Crystal & Space group & Case & Functional & Defect formation energy [eV] \\
\hline
Sc₉Sb₂ & Cmme & neutral Sc vacancy, Sc-rich & ML-r2SCAN & 1.21 \\
Sr₂PdAu₄Ge₃ & P4̄m2 & neutral Sr vacancy, Sr-rich & ML-r2SCAN & 3.70 \\